Surrogate-model predictions for materials that may not exist.

[ML-r²SCAN+rVV10] a-Si₀.₆₈Zr₀.₃₂O₁.₃₃₃N₀.₄₄₄ (remark: a learned potential made the glass): formation energy per atom = -2.62 eV/atom